| crystal | symmetry | functional | electrical resistivity at 300 K [μΩ·cm] |
|---|---|---|---|
| Al7VZn4 | P3m1, trigonal | ML-r²SCAN | 20.7 |